Neural-network predictions for possibly hypothetical materials (not calculations):

Formula; Symmetry; Case; Method; Result
MnNa3O3; P-1; -; ML-r²SCAN; volume 12.8 Å³ per atom
Ca3BaSb2O; I4mm; -; ML-r2SCAN+rVV10 and r2SCAN; maximum effective transverse piezoelectric stress constant of a clamped thin film 0.47 C m⁻²
BaGdTe2; P63/mmc; -; ML-r²SCAN; dip reflectance 11.6 %
In2PtMg8; Immm; -; ML-r²SCAN; ρ0 × λ 16.0 ×10⁻¹⁶ Ω m²
CrSi2-type NbGe2(0001) grown on rhombohedral LaAlO3(10-14); -; -; ML-r2SCAN+rVV10; interface dipole 0.59 eV
BiAg2SbSe4; I-4; -; ML-r2SCAN+rVV10; E_form (SOC) -0.13 eV/atom
ZnCdGe2Sb4; I-4; -; ML-r2SCAN+rVV10; elastic constant C66 36.1 GPa
TiGaCa3N4; P1; -; ML-r²SCAN; cohesive energy 4.86 eV/atom
P3NbSe4; P-43m; neutral Nb vacancy, Nb-rich; ML-r²SCAN; total magnetic moment change ΔM 0.77 μB
Cu2RbFrTe2; Cm; -; ML-r2SCAN+rVV10; energy separation to the next conduction band 0.50 eV
Fe3V4; I4/mmm; -; ML-r²SCAN; atomisation energy per atom including spin-orbit effects 4.70 eV/atom
ZrGe2N4; P4122; -; ML-HSE; ρ_calc 6.25 g cm⁻³
SrMn(SO4)2; R-3; -; ML-r2SCAN+U; phonon free energy at 50 K 88.5 meV/atom
Sr2Sb2O7; Imma; -; ML-HSE; ρ_calc 5.84 g cm⁻³
Na2RuO3; Fddd; -; ML-r²SCAN; elastic constant C13 63 GPa
InCdVBaO6; P-1; -; ML-r2SCAN + spin-orbit coupling; coefficient α of the SOC-induced valence-band spin splitting 0.0000 eV Å
RhPt2ScO7; P-1; -; ML-r2SCAN shifted to the HSE06 gap; birefringence at a wavelength of 589 nm 0.194
Ni5GaZn3AlNb3; P4/nmm; -; ML-r²SCAN; largest sphere-integrated spin magnetic moment 0.42 μB
AgCuScF6; C2/c; -; ML-r²SCAN; elastic constant C33 36 GPa
PdCa2Si3; Fmmm; -; ML-r²SCAN; spectral reflectance R(λ) at 550 nm 39.5 %
AlIrCoMn; P4/nmm; -; ML-r²SCAN; imaginary part of the dielectric constant due to interband transitions at 1.25 eV 18.8
Pt13Ag2; P-1; -; ML-r²SCAN; lowest-energy plasmon 23.7 eV
Ag2CsSbCl6; R3; -; ML-r2SCAN+rVV10 shifted to the HSE06 gap; nc(589 nm) 2.00
IrYSe4; C2/m; -; ML-r2SCAN+rVV10; imaginary part of the dielectric constant due to interband transitions at 0.75 eV 8.5
LaRhGe2; Cmcm; -; ML-r²SCAN; ħω_p (intraband, unscreened) 4.60 eV
Rh5MnSrC4O8; I41md; -; ML-r²SCAN; largest site-resolved magnetic moment 4.0 μB
ZnCuY; C2/m; -; ML-r²SCAN; largest intraband plasma frequency 4.64 eV
CuCNO; R3m; -; ML-HSE; predicted band gap with SOC 3.37 eV
Ca2Pt2Ta; Fdd2; -; ML-r²SCAN; largest intraband plasma frequency 2.89 eV
TiCuSe2; P21/m; -; ML-r²SCAN; relative change in magnetic moment per unit volumetric strain, (dM/M)/(dV/V) 0.63
In0.375Ga0.625As0.375Sb0.625/GaSb interface (substrate: Al0.5625Ga0.4375Sb(001)); -; -; ML-HSE06 + spin-orbit coupling; predicted band gap Eg of GaSb 0.521 eV
Ti2Zn2Ir2GaAl; C222; -; ML-r²SCAN; elastic constant C66 29.9 GPa